Output of a DFT surrogate for real and hypothetical materials (not calculations):

[ML-r2SCAN] Zn3BeS4 (P-43m) (remark: without LO-TO splitting): highest-frequency Γ mode without LO–TO splitting = 503 1/cm
[ML-r2SCAN+rVV10] Bi2AlO5 (P4/mmm) (remark: without LO-TO splitting): highest-frequency Γ mode without LO–TO splitting = 676 1/cm
[ML-r2SCAN] SrCu4Hg2F18 (P2/m) (remark: without LO-TO splitting): highest-frequency Γ mode without LO–TO splitting = 612 1/cm
[ML-r2SCAN+U] La2V6CdCoO21 (R-3) (remark: without LO-TO splitting): highest-frequency Γ mode without LO–TO splitting = 979 1/cm